Approximate values: calculated results with some random noise added.

Going by approximate r2SCAN, the (+/0) donor level above the valence band for a v_As-Si_As pair in cubic boron arsenide (remark: Si_As–v_As(+1) can rearrange into a lower defect; Si_As–v_As(0) can rearrange into a lower defect; at or just beyond a band edge in HSE06) should be -0.28 eV.
In the case of a Li_Ga-F_O pair in β-gallium oxide, the (2+/+) double donor level above the valence band from approximate HSE06 is 0.98 eV.
At the approximate r2SCAN level, the (+/0) donor level above the valence band for a Si_B-C_N pair in h-boron nitride is 0.48 eV.
Note that the approximate PBE0 (-/3-) transition level above the valence band for a H_i-C_O pair in α-alumina (remark: the host may rearrange around C_O–H_i(-3)) is about 7.99 eV.
If you need the (0/-) acceptor level above the valence band for a H_i-v_O pair in m-zirconia (remark: the atom fills the vacancy), approximate r2SCAN gives 4.32 eV.
Property: (3-/4-) transition level above the valence band; system: a Ti_Si-C_Si pair in β-silicon nitride (remark: some electrons of C_Si–Ti_Si(-4) may be the host's own; C_Si–Ti_Si(-4) may not be converged); approximate PBE0 value: 5.9 eV.
With exchange and correlation described by approximate PBE0, the (2+/+) double donor level above the valence band for a Cu_i-Mg_Hf pair in m-hafnium oxide is about 0.7 eV.
With exchange and correlation described by approximate r2SCAN, the (+/0) donor level above the valence band for a H_i-C_Si pair in zinc-blende Si0.5Ge0.5 (long-range-ordered alloy) (remark: C_Si–H_i(+1) can rearrange into a lower defect; C_Si–H_i can rearrange into a lower defect) is about -0.38 eV.
For a N_O-C_Si pair in low quartz (silica) (remark: C_Si–N_O(+2) has rearranged away from the named sites; the host may rearrange around C_Si–N_O(+1)), the approximate PBE0 (2+/+) double donor level above the valence band is about 1.32 eV.
Approximate PBE0 puts the (3-/4-) transition level above the valence band for a F_O-B_Be pair in wurtzite beryllium oxide (remark: B_Be–F_O(-3) can rearrange into a lower defect; B_Be–F_O(-4) can rearrange into a lower defect; B_Be–F_O(-4) may not be converged; B_Be–F_O can rearrange into a lower defect) at 9.30 eV.
The entry for a v_O-Hf_Y pair in bixbyite yttrium oxide records the approximate PBE0 (0/-) acceptor level above the valence band as about 5.38 eV.
Next is a H_i-v_Al pair in rhombohedral perovskite lanthanum aluminate (remark: the host may rearrange around v_Al–H_i(+2); the host may rearrange around v_Al–H_i(+1)), where approximate PBE0 puts the (2+/+) double donor level above the valence band at about 1.13 eV.
Applied to a C_O-C_O pair in alpha-quartz silica (remark: the host may rearrange around C_O–C_O(+2)), approximate PBE0 gives the (2+/0) transition level above the valence band as 1.95 eV.
Method: approximate HSE06; property: (2+/0) transition level above the valence band; structure: B on Si's site next to F on C's site in 4H-SiC (P63mc); value: about 1.85 eV.
